Estimates, from a fitted model

# ML-estimated band gap [electronvolts]
Sn0.8Ge0.2O (#62), 1.69
K1.95Rb0.05GeAu2Se4, 2.22
CaMgF4, 11.36
yttrium sesquiselenide, 2.22
Dy1.4La0.6S3, 2.38
MgK2SnSe4, 2.43
FeAgPtS4, 0.67
NaZn2BBr2O3, 5.88